Surrogate-model predictions

ML-estimated HSE06 gives a complex of substitutional silver on the carbon sublattice and hafnium at a carbon site in 4H-SiC a fixed-charge binding energy for Ag_C(0) + Hf_C(0) → Ag_C–Hf_C(0) of 1.53 eV.
surrogate HSE06 predicts that W substituting for Hf as a nearest neighbour of O on the Hf sublattice in ferroelectric orthorhombic HfO2 has a binding energy (positive if they attract) (O_Hf(0) + W_Hf(+2) → O_Hf–W_Hf(+2)) of 0.65 eV.
ML-r2SCAN gives Fe atom at an interstitial site with charge +2 in ZrO2 (monoclinic) a migration barrier of 3.18 eV.
ML-estimated HSE06 gives a complex of a Cu atom at an interstitial site and a Cu_i interstitial in hexagonal La2O3 a binding energy (positive if they attract) (Cu_i(-1) + Cu_i(+1) → Cu_i–Cu_i(0)) of 0.72 eV.
ML-HSE06 gives the Cu_i defect with substitutional Mg on the Si site as its nearest neighbour in α-quartz SiO2 (P3221) (remark: shallow levels aren't counted) a +1/0 ionization level above the VBM of 2.43 eV.
estimated HSE06 gives As substituting for Ga paired with S on the N site in wurtzite GaN (remark: shallow levels aren't counted) a +3/+1 ionization level above the VBM of 1.58 eV.
estimated HSE06 predicts that Al at a Ga site next to B at a Ga site in β-Ga2O3 has a binding energy (positive if they attract) (Al_Ga(0) + B_Ga(0) → Al_Ga–B_Ga(0)) of 0.01 eV.
surrogate HSE06 gives a hydrogen atom at an interstitial site beside sodium in place of one germanium atom in alpha-quartz GeO2 (P3121) (remark: shallow levels aren't counted) a ε(-1/-2) referenced to the valence band edge of 2.69 eV.
ML-HSE06 gives Cl on As's site next to Y on Ga's site in zinc-blende GaAs (remark: shallow levels aren't counted) a +2/+1 transition level relative to the CBM (downward) of 0.43 eV.
ML-predicted HSE06 predicts that vacancy-mediated C_Al (V_Al partner) with charge -2 in AlAs (F-43m) (zinc-blende) has a hopping barrier for long-range diffusion of 2.92 eV.
estimated HSE06 predicts that the nearest-neighbour configuration of Hf occupying one Al site and one Mn atom in place of a host Al atom in w-AlN has an energy released by the reaction Hf_Al(+1) + Mn_Al(-1) → Hf_Al–Mn_Al(0) of 0.75 eV.
surrogate r2SCAN gives mobile interstitial Co in charge state 0 in Al2O3 (R-3c) (corundum) a migration enthalpy of 1.76 eV.
estimated HSE06 predicts that Cr on Si's site next to interstitial Fe in silicon (remark: shallow levels aren't counted) has a +2/+1 level, VBM-referenced of 0.17 eV.
ML-predicted HSE06 predicts that Ca on B's site next to F on N's site in bulk hexagonal BN has a binding energy (positive if they attract) (Ca_B(-1) + F_N(+1) → Ca_B–F_N(0)) of 3.95 eV.
ML-HSE06 predicts that the +2 state of interstitial Ca in WSe2 (P63/mmc) (bulk 2H) has a long-range migration barrier of 1.43 eV.
ML-estimated r2SCAN predicts that Nb on interstitial sites [+2] in bixbyite Sc2O3 has a migration enthalpy of 2.43 eV.